Machine-learning estimates for possibly hypothetical materials

* Ta3PaK4O12 in Im-3m: ML-r²SCAN (remark: without LO-TO splitting) highest optical phonon frequency at Γ 855 cm^-1
* Ga2InYO6 in Pmn2_1: ML-r2SCAN, quasi-harmonic to first order mean linear thermal expansion coefficient at 300 K from r2SCAN 8 ppm/K
* Sc2PtCo in Pmma: ML-r²SCAN estimated band-gap energy 0.0 eV
* Hg2MnTe2Se in Imm2: ML-r2SCAN+rVV10 shear modulus of elasticity 12 GPa